Estimates for ideal, clean interfaces

Q: What does estimated r2SCAN+rVV10 give for hexagonal Ru₇B₃(101̄0)/rhombohedral BaGeF₆(101̄0) (remark: this method failed a lab check: work of separation)?
A: The W_sep is 0.51 J/m^2.

Q: What does estimated r2SCAN+rVV10 give for P-3m1 Ag2F(01-11) on P63/mmc Zn(0001)?
A: The W_sep is 1.18 J/m^2.

Task: estimate the estimated r2SCAN+rVV10 result for trigonal Pd₃P₂S₈(0001)/cubic GaP(111)A.
Answer: W_sep 0.27 J/m^2

Q: What does estimated r2SCAN+rVV10 give for cubic Pd₁₃Te₃(111)/hexagonal Al₅C₃N(0001) (remark: this method failed a lab check: work of separation)?
A: The W_sep is 1.96 J/m^2.

Q: What does estimated r2SCAN+rVV10 give for tetragonal MoO₂(100)/cubic Pd₃Sn(110)?
A: The W_sep is 1.19 J/m^2.

Q: What does estimated r2SCAN+rVV10 give for P63/mcm Sc5Si3(0001) on R-3m Sb(0001)?
A: The W_sep is 1.82 J/m^2.

Task: estimate the estimated r2SCAN+rVV10 result for hexagonal C(0001)/trigonal Li₂ZrF₆(101̄1) (remark: this method failed a lab check: work of separation).
Answer: W_sep 0.21 J/m^2

Q: What does estimated r2SCAN+rVV10 give for C2/m Y2Si2O7(110) on Fm-3m CaF2(111)?
A: The W_sep is 1.25 J/m^2.

Q: What does estimated r2SCAN+rVV10 give for P63/mmc ZrNi3(10-11) on Pnma Co2Si(100)?
A: The W_sep is 4.76 J/m^2.

Task: estimate the estimated r2SCAN+rVV10 result for P-6m2 MoC(10-10) on Pm-3m BaSnO3(110) (remark: this method failed a lab check: work of separation).
Answer: W_sep 2.15 J/m^2

Task: estimate the estimated r2SCAN+rVV10 result for B2 TbMg(100)/cubic ErSb(100).
Answer: W_sep 1.86 J/m^2

Task: estimate the estimated r2SCAN+rVV10 result for P6222 NbGe2(10-11) on P63/mmc WS2(0001) (remark: this method failed a lab check: work of separation).
Answer: W_sep 0.43 J/m^2